Estimated by a model fitted to DFT

ML-hybrid DFT (HSE06) run on orthorhombic hafnium oxide (HfO2) (Pca2_1, orthorhombic), diffusion of interstitial titanium, polar orthorhombic, charge state +3 finished: migration barrier = 2.88 eV
ML-hybrid DFT (HSE06) run on 4H-SiC (P63mc), Be on C's site next to Br on Si's site finished: pair binding energy for neutral defects (positive = bound) = 4.8 eV